Machine-learning estimates for known or invented materials (not simulated directly):

Compound, Symmetry, Functional, Electronic DOS at the Fermi energy [per eV per atom]
Fe9Co4Ir9Rh3, Pm-3m, ML-r²SCAN, 0.58
Ru5Zn5Ga2, R-3m, ML-r²SCAN, 0.55
ordered Zr0.5Ti0.5Au2, P4/mmm, ML-r²SCAN, 0.39
La4Ni3Zn, Pmm2, ML-r²SCAN, 0.8